Values estimated by a neural network for possibly hypothetical materials.

A dilute Ru solute in Mo (space group Im-3m) was studied in ML-r²SCAN, where its ΔH_sol (elemental solute reference) equals 0.60 eV.
An isolated Si impurity in copper (space group I4/mmm) was studied in ML-r²SCAN, where its ΔH_sol (elemental solute reference) equals -0.15 eV.
Within ML-r²SCAN, an isolated C impurity in ruthenium (space group P63/mmc) is found to have a ΔH_sol (elemental solute reference) of 2.29 eV.
A dilute Ca solute in La (space group P63/mmc) was studied in ML-r²SCAN, where its ΔH_sol (elemental solute reference) equals 0.17 eV.
An isolated Rh impurity in rhenium (space group P63/mmc) was studied in ML-r²SCAN, where its ΔH_sol (elemental solute reference) equals -0.47 eV.
An isolated Ir impurity in tin (space group Fd-3m) was studied in ML-r²SCAN, where its ΔH_sol (elemental solute reference) equals 1.18 eV.
An isolated Ge impurity in uranium (space group Im-3m) was studied in ML-r²SCAN, where its ΔH_sol (elemental solute reference) equals -0.84 eV.
Within ML-r²SCAN, an isolated Mo impurity in vanadium (space group I-43m) is found to have a ΔH_sol (elemental solute reference) of -0.25 eV.
An isolated Cu impurity in silver (space group Fm-3m) was studied in ML-r²SCAN, where its ΔH_sol (elemental solute reference) equals 0.42 eV.
Within ML-r²SCAN, an isolated V impurity in titanium (space group P63/mmc) is found to have a ΔH_sol (elemental solute reference) of 0.46 eV.